Neural-network predictions:

crystal	symmetry	functional	direct absorption edge (α = 10 μm⁻¹) [eV]
RbAl3As4Pd4S16	P321	ML-r²SCAN+rVV10 shifted to the HSE06 gap	2.87